Estimated by a model fitted to DFT

## Fm-3m YSb(100) on P-6m2 NbN(10-10)
surrogate r2SCAN+rVV10 results
ideal work of separation: 1.12 J/m^2

## I4/mmm ZrH2(101) on I4/m Nb4N5(100)
surrogate r2SCAN+rVV10 results
ideal work of separation: 2.21 J/m^2